compound	symmetry	theory	bulk modulus B [GPa]
Ba2Th2SbAs3	R-3m	ML-r2SCAN+rVV10	60
Cr2Si9C9N4	R3m	ML-DFT (r2SCAN)	244
Lu2Y2FeCr3C4	P-4m2	ML-DFT (r2SCAN)	118
Mn5Cu6Sb20Rh9	C2/c	ML-DFT (r2SCAN)	100